Surrogate-model predictions (not calculations).

Calculations on CdTe(100) on top of Ba<sub>3</sub>SiO<sub>5</sub>(001) with ML-r2SCAN+rVV10 with HSE06 band edges yield a valence band offset of CdTe with respect to Ba<sub>3</sub>SiO<sub>5</sub> of 0.22 eV.
Calculations on Se migration by the vacancy mechanism in Ca2Mg7Se8S (Fm-3m) (charge: -2, path: the easiest) with ML-HSE06 on a learned potential's paths yield a migration barrier E<sub>m</sub> of 1.36 eV.
With ML-r2SCAN, we obtain for Ba<sub>3</sub>PbO<sub>4</sub> (#221) a high-frequency dielectric constant ε<sub>∞</sub> (r2SCAN) of 5.36.
With ML-r2SCAN, we obtain for the Zr<sub>2</sub>Rh/GaAs(100) interface a specific interfacial energy of -0.37 J/m².
Calculations on the Cr<sub>3</sub>Ge/CdZnTe<sub>2</sub>(001) interface with ML-r2SCAN with HSE06 band edges (remark: this method failed a lab check) yield an n-type Schottky barrier height of 0.80 eV.
Calculations on BaAgZnAlTe4 (I-4) with ML-r2SCAN+rVV10 yield a bulk modulus B of 39.0 GPa.
Calculations on K<sub>2</sub>CdSn (#63) with ML-r2SCAN yield an average electron effective mass of 0.55 m_e.
Calculations on the (001) surface plane of Rb<sub>2</sub>GeB<sub>4</sub>O<sub>9</sub> (#4) with ML-r2SCAN yield a surface energy σ of 0.45 J/m².
Calculations on the interface of β-AlIn<sub>x</sub>Ga<sub>1−x</sub>O<sub>3</sub> (x = 0.25) with β-Al<sub>1.25</sub>In<sub>0.25</sub>Ga<sub>0.5</sub>O<sub>3</sub> (substrate: β-Al<sub>0.5</sub>Ga<sub>1.5</sub>O<sub>3</sub>(−201)) with an ML model of a dielectric-dependent hybrid + spin-orbit coupling (remark: this method failed a lab check) yield a conduction band offset of β-Al<sub>1.25</sub>In<sub>0.25</sub>Ga<sub>0.5</sub>O<sub>3</sub> with respect to β-AlIn<sub>0.25</sub>Ga<sub>0.75</sub>O<sub>3</sub> of 0.14 eV.
With ML-r2SCAN+rVV10, we obtain for C22F14 (Pmm2) a predicted band-gap energy of 1.54 eV.
With ML-HSE06, we obtain for Li at the Sr position in Sr<sub>2</sub>Bi<sub>2</sub>O<sub>5</sub> (#11) (remark: further charges may be stable) a trap level E<sub>t</sub> − E<sub>v</sub> (0/1−) of 0.84 eV.
With ML-r2SCAN, we obtain for the (0001) surface plane of Pd<sub>3</sub>Cu<sub>2</sub> (#166) a work function of 5.16 eV.
Calculations on N at the S position in iron sulfarsenide (#14) with ML-r2SCAN with HSE06 band edges (remark: further charges may be stable) yield a trap level E<sub>t</sub> − E<sub>v</sub> (0/1−) of 0.86 eV.
With ML-r2SCAN+rVV10, we obtain for C<sub>8</sub>H<sub>12</sub>S<sub>2</sub> (#64) a bulk modulus B of 11.1 GPa.
With ML-r2SCAN and HSE06, we obtain for Sr<sub>2</sub>CuGe<sub>2</sub>O<sub>7</sub> (#113) a static dielectric constant ε<sub>0</sub> of 10.4.
Calculations on the (013) surface plane of Ca<sub>3</sub>Ni<sub>3</sub>Te<sub>5</sub>Ir<sub>2</sub>Au<sub>3</sub> (#74) with ML-r2SCAN yield a work function of 4.08 eV.
Calculations on Ge/Nd site exchange in Nd5Zn3Fe9Ge3 (P31m, trigonal) (charge: 0) with ML-r2SCAN yield a formation energy of a close antisite pair of 2.16 eV.
Calculations on Os<sub>3</sub>Nb in contact with a-Al<sub>2</sub>O<sub>3</sub>, with 4.5 O/nm² at the interface with ML-r2SCAN (remark: a learned potential made the glass) yield an unrelaxed W<sub>sep</sub> of 2.19 J/m².
Calculations on the interface of β-(Al<sub>x</sub>Ga<sub>1−x</sub>)<sub>2</sub>O<sub>3</sub> (x = 0.375) with β-Al<sub>x</sub>In<sub>1−x</sub>GaO<sub>3</sub> (x = 0.75) (substrate: β-Al<sub>0.25</sub>Ga<sub>1.75</sub>O<sub>3</sub>(010)) with an ML model of a dielectric-dependent hybrid + spin-orbit coupling (remark: this method failed a lab check) yield a valence band offset of β-Al<sub>0.75</sub>Ga<sub>1.25</sub>O<sub>3</sub> with respect to β-Al<sub>0.75</sub>In<sub>0.25</sub>GaO<sub>3</sub> of 0.00 eV.
Calculations on an Al(110)/CaO(100) stack with ML-r2SCAN+rVV10 with HSE06 band edges (remark: this method failed a lab check) yield an n-type Schottky barrier height of 1.29 eV.
With ML-r2SCAN, we obtain for Sc5Mg2 (I4/mmm) a Drude plasma frequency of 2.29 eV.
Calculations on Sc<sub>2</sub>MnGe<sub>2</sub> (#127) with ML-r2SCAN yield a Drude plasma frequency of 2.40 eV.
With ML-r2SCAN, we obtain for Y3Ir3Ga (Cmcm) a formation energy of -0.91 eV/atom.
With ML-r2SCAN, we obtain for AlRh in contact with a-HfSiO<sub>4</sub> (remark: a learned potential made the glass; this method failed a lab check) an EWF of 4.37 eV.